| Crystal | Space group | Functional | Predicted E_g [eV] |
|---|---|---|---|
| NaMgIrH6 | R-3m | ML-HSE06 hybrid DFT | 4.78 |
| SrPaTiPbF13 | P4_2cm | ML-HSE06 hybrid DFT | 5.35 |
| C19H13LiMgO5 | C2/c | ML-HSE06 hybrid DFT | 3.93 |
| Ba2MnHfO6 | R3m | ML-HSE06 hybrid DFT | 3.71 |
| NaCaBi2 | P4/mmm | ML-HSE06 hybrid DFT | 0.00 |
| Mg8Fe21F7 | Pbcn | ML-HSE06 hybrid DFT | 0.00 |
| Ba4Na2OSe2F4 | P-4m2 | ML-HSE06 hybrid DFT | 3.77 |
| Zn5Te4S | P3m1 | ML-DD-RSH-CAM with spin-orbit coupling | 1.40 |
| CeCu6O8Cl | Fm-3m | ML-HSE06 hybrid DFT | 0.00 |
| Cs4TiTcCl6F6 | P-1 | ML-HSE06 hybrid DFT | 3.35 |
| Ca11Pb2Si17O48 | P1 | ML-HSE06 hybrid DFT | 3.17 |
| BaMgSnAs2 | Cmc2_1 | ML-HSE06 hybrid DFT | 1.12 |
| MnCuSiTeO7 | C2 | ML-HSE06 hybrid DFT | 1.90 |
| Nb3SICl6 | P3m1 | ML-HSE06 hybrid DFT | 1.61 |
| CsK2Sb2Cl9 | P-3m1 | ML-HSE06 hybrid DFT | 2.91 |
| Fr2LiUO2F7 | C2/m | ML-HSE06 hybrid DFT | 4.01 |